cubic PbS(100) grown on cubic ZrO2(110) by ML-r2SCAN+rVV10 with HSE06 band edges -> VBM of PbS relative to ZrO2 2.63 eV
Cr in Ru at 650 K by ML-r²SCAN -> free energy of solute segregation to grain boundaries -0.18 eV